Calculated results with some random noise added

crystal; symmetry; system; method; remark; result
α-quartz GeO2; -; oxygen divacancy; approximate HSE; -; binding energy (positive if they attract) (v_O(0) + v_O(0) → v_O–v_O(0)) 0.05 eV
alpha-Al2O3; R-3c; Ga on Al's site next to Ga on Al's site; approximate HSE; "some electrons of Ga_Al–Ga_Al(-2) may be the host's own; some electrons of Ga_Al(-2) may be the host's own"; binding energy (positive if they attract) (Ga_Al(-2) + Ga_Al(0) → Ga_Al–Ga_Al(-2)) 0.54 eV
HfO2; Pca2_1, No. 29; N incorporated on the O sublattice paired with La incorporated on the Hf sublattice; approximate HSE; -; binding energy (positive if they attract) (La_Hf(-1) + N_O(-1) → La_Hf–N_O(-2)) -0.07 eV
4H-SiC; P6_3mc, No. 186; N incorporated on the C sublattice paired with Cl incorporated on the C sublattice; approximate HSE; -; binding energy (positive if they attract) (Cl_C(+2) + N_C(+1) → Cl_C–N_C(+3)) -0.61 eV
zinc-blende GaAs; F-43m; In on Ga's site next to a vacancy of Ga; approximate HSE; "In_Ga–v_Ga can rearrange into a lower defect; v_Ga can rearrange into a lower defect"; binding energy (positive if they attract) (In_Ga(0) + v_Ga(-3) → In_Ga–v_Ga(-3)) 0.19 eV
wurtzite AlN; P63mc; Be on Al's site next to Si on Al's site; approximate HSE; -; binding energy (positive if they attract) (Fermi level at mid-gap) 0.7 eV
hexagonal La2O3; -; H interstitial paired with Sr incorporated on the La sublattice; approximate HSE; -; binding energy (positive if they attract) (Sr_La(-1) + H_i(+1) → Sr_La–H_i(0)) 0.21 eV
zincblende GaP; F-43m, No. 216; S incorporated on the P sublattice paired with O incorporated on the P sublattice; approximate HSE; the host may rearrange around O_P–S_P(0); binding energy (positive if they attract) (Fermi level at the conduction band's bottom) 0.58 eV
diamond cubic Si; -; O interstitial paired with N on a lattice site; approximate HSE; -; binding energy (positive if they attract) (Fermi level at mid-gap) 0.81 eV
alpha-Ge; -; N on a lattice site paired with B on a lattice site; approximate HSE; -; binding energy (positive if they attract) (Fermi level at mid-gap) -0.23 eV
zircon-type HfSiO4; -; Si monovacancy paired with P incorporated on the Si sublattice; approximate HSE; "P_Si–v_Si(-3) may not be converged; P_Si–v_Si can rearrange into a lower defect; v_Si(-4) may not be converged; v_Si can rearrange into a lower defect"; binding energy (positive if they attract) (P_Si(+1) + v_Si(-4) → P_Si–v_Si(-3)) 1.14 eV
2H-MoS2; -; Mo monovacancy paired with C incorporated on the S sublattice; approximate HSE; C_S–v_Mo can rearrange into a lower defect; binding energy (positive if they attract) (between neutral defects) 2.98 eV